La0.5Y0.5InO3/PbTiO3 on PbHf0.75Ti0.25O3(001); an ML model of a dielectric-dependent hybrid with spin–orbit coupling (remark: this method failed a lab check); conduction band lineup (second layer measured from the first layer) -1.48 eV
interface of β-Ga<sub>2</sub>O<sub>3</sub> with β-In<sub>0.5</sub>Al<sub>1.5</sub>O<sub>3</sub>, coherently strained to (010)-oriented β-In<sub>0.25</sub>Ga<sub>1.75</sub>O<sub>3</sub>; an ML model of a dielectric-dependent hybrid with spin–orbit coupling (remark: this method failed a lab check); conduction band lineup (second layer measured from the first layer) 0.86 eV
interface of β-Al<sub>1.5</sub>In<sub>0.25</sub>Ga<sub>0.25</sub>O<sub>3</sub> with β-Al<sub>0.5</sub>In<sub>0.25</sub>Ga<sub>1.25</sub>O<sub>3</sub>, coherently strained to (001)-oriented β-Ga<sub>2</sub>O<sub>3</sub>; an ML model of a dielectric-dependent hybrid with spin–orbit coupling (remark: this method failed a lab check); conduction band lineup (second layer measured from the first layer) -0.67 eV
interface of Pb<sub>0.5</sub>Sr<sub>0.5</sub>HfO<sub>3</sub> with barium titanate, coherently strained to (001)-oriented KNbO<sub>3</sub>; an ML model of a dielectric-dependent hybrid with spin–orbit coupling (remark: this method failed a lab check); conduction band lineup (second layer measured from the first layer) -1.20 eV
interface of β-Ga<sub>1.75</sub>In<sub>0.25</sub>O<sub>3</sub> with β-Ga<sub>1.5</sub>In<sub>0.5</sub>O<sub>3</sub>, coherently strained to (001)-oriented β-Al<sub>0.5</sub>Ga<sub>1.5</sub>O<sub>3</sub>; an ML model of a dielectric-dependent hybrid with spin–orbit coupling (remark: this method failed a lab check); conduction band lineup (second layer measured from the first layer) -0.20 eV
LaAlO3/CaSnO3 on GdScO3(001); an ML model of a dielectric-dependent hybrid with spin–orbit coupling (remark: this method failed a lab check); conduction band lineup (second layer measured from the first layer) -1.21 eV
interface of barium zirconate with Ba<sub>0.5</sub>Ca<sub>0.5</sub>Zr<sub>0.25</sub>Hf<sub>0.75</sub>O<sub>3</sub>, coherently strained to (001)-oriented GdScO<sub>3</sub>; an ML model of a dielectric-dependent hybrid with spin–orbit coupling (remark: this method failed a lab check); conduction band lineup (second layer measured from the first layer) 0.59 eV
interface of Bi<sub>0.5</sub>Y<sub>0.5</sub>InO<sub>3</sub> with SrTi<sub>0.75</sub>Sn<sub>0.25</sub>O<sub>3</sub>, coherently strained to (001)-oriented NaTa<sub>0.75</sub>Nb<sub>0.25</sub>O<sub>3</sub>; an ML model of a dielectric-dependent hybrid with spin–orbit coupling (remark: this method failed a lab check); conduction band lineup (second layer measured from the first layer) -1.34 eV
β-Ga2O3/β-Al1.5Ga0.5O3 on β-Al0.5In0.25Ga1.25O3(001); an ML model of a dielectric-dependent hybrid with spin–orbit coupling (remark: this method failed a lab check); conduction band lineup (second layer measured from the first layer) 1.25 eV
interface of Ca<sub>0.5</sub>Ba<sub>0.5</sub>TiO<sub>3</sub> with BiSc<sub>0.75</sub>Al<sub>0.25</sub>O<sub>3</sub>, coherently strained to (001)-oriented YAl<sub>0.5</sub>Lu<sub>0.5</sub>O<sub>3</sub>; an ML model of a dielectric-dependent hybrid with spin–orbit coupling (remark: this method failed a lab check); conduction band lineup (second layer measured from the first layer) 0.88 eV
K0.5Ag0.5Ta0.5Nb0.5O3/AgTaO3 on SrTiO3(001); an ML model of a dielectric-dependent hybrid with spin–orbit coupling (remark: this method failed a lab check); conduction band lineup (second layer measured from the first layer) 0.49 eV
interface of β-Al<sub>0.75</sub>In<sub>0.5</sub>Ga<sub>0.75</sub>O<sub>3</sub> with β-Ga<sub>2</sub>O<sub>3</sub>, coherently strained to (−201)-oriented β-Al<sub>0.75</sub>Ga<sub>1.25</sub>O<sub>3</sub>; an ML model of a dielectric-dependent hybrid with spin–orbit coupling (remark: this method failed a lab check); conduction band lineup (second layer measured from the first layer) -0.12 eV
interface of yttrium scandate with BiSc<sub>0.75</sub>Al<sub>0.25</sub>O<sub>3</sub>, coherently strained to (001)-oriented PrScO<sub>3</sub>; an ML model of a dielectric-dependent hybrid with spin–orbit coupling (remark: this method failed a lab check); conduction band lineup (second layer measured from the first layer) -2.24 eV
interface of β-Ga<sub>2</sub>O<sub>3</sub> with β-Al<sub>1.25</sub>In<sub>0.5</sub>Ga<sub>0.25</sub>O<sub>3</sub>, coherently strained to (−201)-oriented β-Al<sub>0.75</sub>Ga<sub>1.25</sub>O<sub>3</sub>; an ML model of a dielectric-dependent hybrid with spin–orbit coupling (remark: this method failed a lab check); conduction band lineup (second layer measured from the first layer) 0.56 eV
Sr0.5Ca0.5HfO3/PbTiO3 on NdScO3(001); an ML model of a dielectric-dependent hybrid with spin–orbit coupling (remark: this method failed a lab check); conduction band lineup (second layer measured from the first layer) -2.54 eV
interface of sodium tantalate with sodium antimonate, coherently strained to (001)-oriented K<sub>0.5</sub>Ag<sub>0.5</sub>Nb<sub>0.75</sub>Sb<sub>0.25</sub>O<sub>3</sub>; an ML model of a dielectric-dependent hybrid with spin–orbit coupling (remark: this method failed a lab check); conduction band lineup (second layer measured from the first layer) -1.63 eV
interface of calcium stannate with KNb<sub>0.25</sub>Ta<sub>0.75</sub>O<sub>3</sub>, coherently strained to (001)-oriented LSAT; an ML model of a dielectric-dependent hybrid with spin–orbit coupling (remark: this method failed a lab check); conduction band lineup (second layer measured from the first layer) -1.23 eV
β-Al0.5In0.25Ga1.25O3/β-Al0.5In0.5GaO3 on β-Al1.25In0.25Ga0.5O3(−201); an ML model of a dielectric-dependent hybrid with spin–orbit coupling (remark: this method failed a lab check); conduction band lineup (second layer measured from the first layer) -0.19 eV
interface of Ag<sub>0.5</sub>K<sub>0.5</sub>TaO<sub>3</sub> with sodium antimonate, coherently strained to (001)-oriented PbTiO<sub>3</sub>; an ML model of a dielectric-dependent hybrid with spin–orbit coupling (remark: this method failed a lab check); conduction band lineup (second layer measured from the first layer) -1.33 eV
BaHf0.5Sn0.5O3/Ba0.5Pb0.5Zr0.5Sn0.5O3 on CaHfO3(001); an ML model of a dielectric-dependent hybrid with spin–orbit coupling (remark: this method failed a lab check); conduction band lineup (second layer measured from the first layer) -1.67 eV
interface of La<sub>0.5</sub>Y<sub>0.5</sub>Al<sub>0.75</sub>Sc<sub>0.25</sub>O<sub>3</sub> with lead titanate, coherently strained to (001)-oriented Ba<sub>0.5</sub>Pb<sub>0.5</sub>TiO<sub>3</sub>; an ML model of a dielectric-dependent hybrid with spin–orbit coupling (remark: this method failed a lab check); conduction band lineup (second layer measured from the first layer) -3.11 eV
β-Al0.75Ga1.25O3/β-Al1.25Ga0.75O3 on β-Al2O3(001); an ML model of a dielectric-dependent hybrid with spin–orbit coupling (remark: this method failed a lab check); conduction band lineup (second layer measured from the first layer) 0.53 eV
Ca0.5Pb0.5SnO3/BaZr0.5Sn0.5O3 on KNbO3(001); an ML model of a dielectric-dependent hybrid with spin–orbit coupling (remark: this method failed a lab check); conduction band lineup (second layer measured from the first layer) 2.16 eV
interface of SrTi<sub>0.25</sub>Sn<sub>0.75</sub>O<sub>3</sub> with lead zirconate, coherently strained to (001)-oriented K<sub>0.5</sub>Na<sub>0.5</sub>TaO<sub>3</sub>; an ML model of a dielectric-dependent hybrid with spin–orbit coupling (remark: this method failed a lab check); conduction band lineup (second layer measured from the first layer) -0.88 eV
interface of CaGe<sub>0.5</sub>Zr<sub>0.5</sub>O<sub>3</sub> with Ca<sub>0.5</sub>Sr<sub>0.5</sub>TiO<sub>3</sub>, coherently strained to (001)-oriented KTaO<sub>3</sub>; an ML model of a dielectric-dependent hybrid with spin–orbit coupling (remark: this method failed a lab check); conduction band lineup (second layer measured from the first layer) -2.17 eV
interface of Na<sub>0.5</sub>K<sub>0.5</sub>TaO<sub>3</sub> with CaGe<sub>0.5</sub>Zr<sub>0.5</sub>O<sub>3</sub>, coherently strained to (001)-oriented KTaO<sub>3</sub>; an ML model of a dielectric-dependent hybrid with spin–orbit coupling (remark: this method failed a lab check); conduction band lineup (second layer measured from the first layer) 2.25 eV
interface of β-Ga<sub>1.25</sub>Al<sub>0.75</sub>O<sub>3</sub> with β-AlGaO<sub>3</sub>, coherently strained to (010)-oriented β-Ga<sub>2</sub>O<sub>3</sub>; an ML model of a dielectric-dependent hybrid with spin–orbit coupling (remark: this method failed a lab check); conduction band lineup (second layer measured from the first layer) 0.31 eV
interface of strontium stannate with silver tantalate, coherently strained to (001)-oriented SrTiO<sub>3</sub>; an ML model of a dielectric-dependent hybrid with spin–orbit coupling (remark: this method failed a lab check); conduction band lineup (second layer measured from the first layer) -0.22 eV
interface of Ca<sub>0.5</sub>Ba<sub>0.5</sub>TiO<sub>3</sub> with Na<sub>0.5</sub>K<sub>0.5</sub>SbO<sub>3</sub>, coherently strained to (001)-oriented PbTiO<sub>3</sub>; an ML model of a dielectric-dependent hybrid with spin–orbit coupling (remark: this method failed a lab check); conduction band lineup (second layer measured from the first layer) -1.91 eV
interface of Ag<sub>0.5</sub>Na<sub>0.5</sub>TaO<sub>3</sub> with Bi<sub>0.5</sub>La<sub>0.5</sub>GaO<sub>3</sub>, coherently strained to (001)-oriented GdScO<sub>3</sub>; an ML model of a dielectric-dependent hybrid with spin–orbit coupling (remark: this method failed a lab check); conduction band lineup (second layer measured from the first layer) 0.74 eV
K0.5Na0.5NbO3/PbSnO3 on YInO3(001); an ML model of a dielectric-dependent hybrid with spin–orbit coupling (remark: this method failed a lab check); conduction band lineup (second layer measured from the first layer) 0.55 eV
β-Al0.75In0.5Ga0.75O3/β-Al1.5Ga0.5O3 on β-Al0.5In0.25Ga1.25O3(001); an ML model of a dielectric-dependent hybrid with spin–orbit coupling (remark: this method failed a lab check); conduction band lineup (second layer measured from the first layer) 1.14 eV